# Estimates from a network trained on simulations for possibly hypothetical materials

Ti4PtP (space group P4/mcc) / ML-r²SCAN / elastic constant C12: 120 GPa
MgS/GaP heterostructure on a (001) ZnS₀.₇₅Te₀.₂₅ substrate / ML-HSE06 + SOC / estimated energy gap of MgS: 4.51 eV
La(001)–Mo₅Si₃(101) (W5Si3 type) interface / ML-r²SCAN+rVV10 (remark: this method failed a lab check) / W_adh (upper limit 2 × metal surface energy): 1.67 J/m²
Mg(HF)₂(PF₆)₂ (space group #2) / ML-r²SCAN + SOC / k-linear conduction-band spin-splitting coefficient: 0.0000 eV Å
C14H17ZrO3 (space group Cc) / ML-r²SCAN+rVV10 shifted to the HSE06 gap / constringence: 20.2
ScMg₂TiCo₂ (space group #72) / ML-r²SCAN / reflectance (λ = 650 nm): 55.3 %
BaIn₂Te₂S₂ (space group #66), for T = 300 K / ML-r²SCAN+rVV10 / phonon frequency at which cumulative κ_lat reaches 90% of the total: 81 cm^-1
GeAg5Si2 (space group Immm) / ML-r²SCAN / DOS(EF) (with SOC): 0.298 per eV per atom
Co24Fe5 (space group C2/m) / ML-r²SCAN / elastic constant C44: 123.5 GPa
Mo₂P (space group #189) / ML-r²SCAN / product of resistivity and electron mean free path along the most favourable axis: 8.5 ×10⁻¹⁶ Ω m²
Sr3Li3In11Ir4 (space group Amm2) / ML-r²SCAN / total DOS at the Fermi energy: 0.423 per eV per atom
NiPd₄AlP (space group #123) / ML-r²SCAN / estimated band gap in the presence of spin-orbit coupling: 0.00 eV
Sr₂Pt₄CuSb₃ (space group #115) / ML-r²SCAN / spectral extent of optical hyperbolicity: 0.000 eV
MnBr₂ (space group #166) / ML-r²SCAN+U+rVV10 shifted to the HSE06 gap / ordinary refractive index at 589 nm: 2.01
Bi₁₀Te₃ (space group #166) / ML-r²SCAN+rVV10 / maximum plasma frequency: 1.27 eV
Li2RhGe3 (space group P63/mmc), (0001) surface / ML-r²SCAN / half the trace of the surface stress tensor (tensile positive): 0.88 N/m